Machine-learning estimates for real and hypothetical materials

We ran ML-HSE on Fe on Ta's site in Ta2NO7 in P-1 (remark: further charges may be stable) and found that its acceptor ionization energy (0/-1) is 0.59 eV. We ran ML-r2SCAN+rVV10 on Fm-3m BaTe(100) on Pnma FeB(001) (remark: this method failed a lab check) and found that its work of separation (WoS) is 1.08 J m-2. We ran ML-r²SCAN on Cu₄NiSi in P2₁/m and found that its B_0 is 174 GPa. When Li6Al2Zn3Ge3Te3Se12 in P-1 is calculated with ML-r²SCAN, the E_f is -0.88 eV/atom. When Al₂RhFe in I4/mmm is calculated with ML-r²SCAN, the ω_p is 3.36 eV. When MgZrCSe in P63mc is calculated with ML-r²SCAN, the E_f is -0.98 eV/atom. When a-In₁₁Ge₉Sb₂Te₇₈ is calculated with ML-r2SCAN+rVV10 (remark: a learned potential made the glass), the tensile modulus is 21.3 GPa. We ran an ML model of the study of a defect (r2SCAN, against HSE06's band edges, with one trapped carrier's self-interaction removed) on a substitutional Mg impurity at the Al site in AlN in P6₃mc (remark: further charges may be stable) and found that its formation energy of the defect with the Fermi level at mid-gap, under growth conditions that favour it is 0.46 eV.